Estimates from a network trained on simulations for known or invented materials:

Task: estimate the ML-r2SCAN result for the Ge–La antisite pair in orthorhombic La4Ge3Sb [Cmmm, no. 65] (charge: 0).
Answer: close anti-site pair energy 4.44 eV

Task: estimate the ML-r2SCAN result for the Hg–W antisite pair in cubic Hg3WO6 [Pa-3, no. 205] (charge: 0).
Answer: close anti-site pair energy 3.60 eV

Q: What does ML-r2SCAN give for the Mo–Sc antisite pair in orthorhombic Sc2Mo3O12 (charge: 0)?
A: The close anti-site pair energy is 4.27 eV.

Q: What does ML-r2SCAN give for the Cu–V antisite pair in monoclinic Sc8VCu3Pd6 [C2/m, no. 12] (charge: 0)?
A: The close anti-site pair energy is -0.10 eV.